Surrogate-model predictions

Calculations on a zirconium–manganese defect pair (Zr_Y–Mn_i) in cubic yttria (Ia-3) with ML-estimated HSE06 yield a binding energy of the complex (positive = bound) for Zr_Y^• + Mn_i^••• -> (Zr_Y–Mn_i)^•••• of -0.52 eV.